Estimated by a model fitted to DFT

{"compound": "Fm-3m Mg2Si(110) on F-43m AlSb(110)", "method": "estimated r²SCAN+rVV10", "work of separation [J/m²]": 1.67}
{"compound": "rhombohedral Y2C(0001)/tetragonal Ti2N(110)", "method": "estimated r²SCAN+rVV10", "work of separation [J/m²]": 2.24}
{"compound": "cubic ZrRu(110)/CsCl-type NdZn(111)", "method": "estimated r²SCAN+rVV10", "work of separation [J/m²]": 2.89}
{"compound": "hexagonal Cr2AlC(10-10)/hexagonal Ru(10-10)", "method": "estimated r²SCAN+rVV10", "work of separation [J/m²]": 3.71}
{"compound": "hcp Lu(0001)/cubic Na2Se(111)", "method": "estimated r²SCAN+rVV10", "remark": "this method failed a lab check: work of separation", "work of separation [J/m²]": 0.59}
{"compound": "trigonal Ti6O(0001)/cubic TiN(100)", "method": "estimated r²SCAN+rVV10", "work of separation [J/m²]": 3.11}
{"compound": "cubic RhSi(110)/mullite-type Bi2Al4O9(100)", "method": "estimated r²SCAN+rVV10", "remark": "this method failed a lab check: work of separation", "work of separation [J/m²]": 0.43}
{"compound": "triclinic In4Sn3O12(01-1)/trigonal ZrS2(0001)", "method": "estimated r²SCAN+rVV10", "work of separation [J/m²]": 0.61}
{"compound": "C15 NdMg2(111)/MAX-phase Ti2AlN(0001)", "method": "estimated r²SCAN+rVV10", "work of separation [J/m²]": 2.91}
{"compound": "cubic Fe(100)/tetragonal Ti5Si4(001)", "method": "estimated r²SCAN+rVV10", "work of separation [J/m²]": 4.21}
{"compound": "hexagonal NbSi2(10-10)/cubic Li2Te(111)", "method": "estimated r²SCAN+rVV10", "remark": "this method failed a lab check: work of separation", "work of separation [J/m²]": 0.97}
{"compound": "P21/c MoO2(010) on Fm-3m Al(111)", "method": "estimated r²SCAN+rVV10", "work of separation [J/m²]": 2.58}
{"compound": "hexagonal TaSi2(10-11)/trigonal Ta2C(10-10)", "method": "estimated r²SCAN+rVV10", "work of separation [J/m²]": 5.21}
{"compound": "hexagonal Pr(0001)/trigonal Ho2O2Se(0001)", "method": "estimated r²SCAN+rVV10", "remark": "this method failed a lab check: work of separation", "work of separation [J/m²]": 2.01}
{"compound": "I-42d CuGaTe2(110) on F-43m SiC(110)", "method": "estimated r²SCAN+rVV10", "work of separation [J/m²]": 1.47}
{"compound": "cubic YPt3(110)/cubic AlAs(110)", "method": "estimated r²SCAN+rVV10", "remark": "this method failed a lab check: work of separation", "work of separation [J/m²]": 3.08}
{"compound": "L10 MnPt(110)/δ-Ni2Si(001)", "method": "estimated r²SCAN+rVV10", "work of separation [J/m²]": 3.75}
{"compound": "enargite Cu3AsS4(110)/rhombohedral CuAlO2(01-12)", "method": "estimated r²SCAN+rVV10", "work of separation [J/m²]": 0.42}
{"compound": "fcc Pt(110)/cubic Cu3TaSe4(110)", "method": "estimated r²SCAN+rVV10", "remark": "this method failed a lab check: work of separation", "work of separation [J/m²]": 2.11}
{"compound": "La(111) coating on α-cristobalite-structured SiO2(001)", "method": "estimated r²SCAN+rVV10", "remark": "this method failed a lab check: a work of adhesion's change between two substrates", "work of separation [J/m²]": 2.95}
{"compound": "In(101) coating on Ni2B(101)", "method": "estimated r²SCAN+rVV10", "remark": "this method has passed no lab check, and failed one on pairs that react", "work of separation [J/m²]": 2.67}
{"compound": "tetragonal RbAlF4(100)/orthorhombic AlGaN2(110) [wurtzite (10-10)]", "method": "estimated r²SCAN+rVV10", "work of separation [J/m²]": 1.2}
{"compound": "Fm-3m Al(111) on R-3m Sb(01-15)", "method": "estimated r²SCAN+rVV10", "work of separation [J/m²]": 0.79}
{"compound": "Pa-3 MgSe2(110) on P42/nmc ZrO2(100)", "method": "estimated r²SCAN+rVV10", "work of separation [J/m²]": 0.96}